Machine-learning estimates, not calculations

When hexagonal Ta₂GaC(0001) grown on tetragonal SnO₂(100) is calculated with ML-predicted r2SCAN+rVV10 (remark: this method failed a lab check: work of separation), the interfacial work of separation is 4.25 J/m².

We ran ML-predicted r2SCAN+rVV10 on cubic Rb₂O(110) grown on scheelite-type CaZnF₄(101) and found that its interfacial work of separation is 1.24 J/m².

When tetragonal TiAl(001) grown on cubic PbSe(111) is calculated with ML-predicted r2SCAN+rVV10 (remark: this method failed a lab check: work of separation), the interfacial work of separation is 3.19 J/m².

We ran ML-predicted r2SCAN+rVV10 on C15 PrPt₂(110) grown on half-Heusler HoNiSb(110) (remark: this method failed a lab check: work of separation) and found that its interfacial work of separation is 2.54 J/m².